According to ML-r²SCAN+rVV10 with HSE06 band edges, P-3m1 SrMg2As2(0001)/F-43m GaP(110) has a band offset VBM(film) − VBM(substrate) of 0.08 eV.

According to ML-r²SCAN+rVV10 with HSE06 band edges, Fm-3m BaS(100) on Fm-3m SrTe(100) has a band offset VBM(film) − VBM(substrate) of -1.06 eV.

At the ML-r²SCAN+rVV10 with HSE06 band edges level, P-43m Cu3TaTe4(110)/P63/m Ca5P3O12F(11-20) shows a band offset VBM(film) − VBM(substrate) of 3.29 eV.

According to ML-r²SCAN+rVV10 with HSE06 band edges, P63/mmc SrAgP(10-10)/Fd-3m Ge(100) has a band offset VBM(film) − VBM(substrate) of -0.09 eV.

At the ML-r²SCAN+rVV10 with HSE06 band edges level, I4/mmm Ba2PbO4(001)/F-43m BP(111)A, lattice match 3 shows a band offset VBM(film) − VBM(substrate) of -1.92 eV.

According to ML-r²SCAN+rVV10 with HSE06 band edges, R-3c AlF3(10-14)/C2/c ZrMo2O8(001) has a band offset VBM(film) − VBM(substrate) of -2.60 eV.

According to ML-r²SCAN+rVV10 with HSE06 band edges, P63/mmc MoS2(0001)/Cmc21 Ag2GeS3(100) has a band offset VBM(film) − VBM(substrate) of 0.34 eV.

At the ML-r²SCAN+rVV10 with HSE06 band edges level, F-43m InSb(110)/Fm-3m PbS(100) shows a band offset VBM(film) − VBM(substrate) of 0.45 eV.

According to ML-r²SCAN+rVV10 with HSE06 band edges, Fd-3m MgAl2O4(100) on P-4m2 GaInAs2(001) [zincblende (100)], fit 3 has a band offset VBM(film) − VBM(substrate) of -3.93 eV.

According to ML-r²SCAN+rVV10 with HSE06 band edges, Pbcn MgTe2O5(110) on P4/nmm LaOF(101) has a band offset VBM(film) − VBM(substrate) of 1.17 eV.

At the ML-r²SCAN+rVV10 with HSE06 band edges level, P63mc CdS(11-20)/P-3m1 CaI2(0001) shows a band offset VBM(film) − VBM(substrate) of 0.44 eV.

According to ML-r²SCAN+rVV10 with HSE06 band edges, Cc Cu2GeS3(010)/Pn-3m Cu2O(110) has a band offset VBM(film) − VBM(substrate) of 0.25 eV.